Estimates for ideal, clean interfaces

ML-predicted r²SCAN+rVV10 gives V₃B₂(110) grown on tetragonal barium titanate (100) (remark: this method failed a lab check: work of separation) a work of separation (WoS) of 3.27 J/m2.

ML-predicted r²SCAN+rVV10 gives F-43m NiMnSb(111) on Pm-3n Nb3Ge(100) a work of separation (WoS) of 3.45 J/m2.

ML-predicted r²SCAN+rVV10 gives chromium aluminum carbide (101̄0) grown on gallium antimonide (110) (remark: this method failed a lab check: work of separation) a work of separation (WoS) of 1.27 J/m2.

ML-predicted r²SCAN+rVV10 predicts that gold(100) grown on rhodium(III) sulfide (001) (remark: this method failed a lab check: work of separation) has a work of separation (WoS) of 1.79 J/m2.

ML-predicted r²SCAN+rVV10 gives strontium fluoride (110) grown on magnesium stannide (111) a work of separation (WoS) of 0.86 J/m2.

ML-predicted r²SCAN+rVV10 gives Amm2 BaTiO3(010) on Pm-3m UO3(100) a work of separation (WoS) of 1.59 J/m2.

ML-predicted r²SCAN+rVV10 predicts that SrMg₂N₂(101̄1) grown on silver indium selenide (110) has a work of separation (WoS) of 0.74 J/m2.

ML-predicted r²SCAN+rVV10 predicts that Fm-3m ScSb(100) on P-6m2 MoP(10-11) has a work of separation (WoS) of 2.49 J/m2.

ML-predicted r²SCAN+rVV10 predicts that vanadium aluminum carbide (101̄0) grown on sodium telluride (110) (remark: this method failed a lab check: work of separation) has a work of separation (WoS) of 0.62 J/m2.

ML-predicted r²SCAN+rVV10 predicts that molybdenum(100) grown on ruthenium dioxide (100) has a work of separation (WoS) of 4.03 J/m2.

ML-predicted r²SCAN+rVV10 gives strontium titanate (100) grown on cesium hydride (100) a work of separation (WoS) of 0.77 J/m2.

ML-predicted r²SCAN+rVV10 gives P63/mmc AgCoO2(0001) on I-42d CuAlSe2(103) a work of separation (WoS) of 1.7 J/m2.

ML-predicted r²SCAN+rVV10 predicts that dimolybdenum carbide (101) grown on thallium bismuth sulfide (0001) (remark: this method failed a lab check: work of separation) has a work of separation (WoS) of 1.27 J/m2.

ML-predicted r²SCAN+rVV10 predicts that Zr₅Si₃(101̄0) grown on ScRh₃(110) has a work of separation (WoS) of 5.31 J/m2.

ML-predicted r²SCAN+rVV10 gives strontium(0001) grown on monoclinic molybdenum dioxide (100) a work of separation (WoS) of 2.19 J/m2.

ML-predicted r²SCAN+rVV10 gives aluminum nitride (0001)B grown on cubic zirconia(111) a work of separation (WoS) of 3.1 J/m2.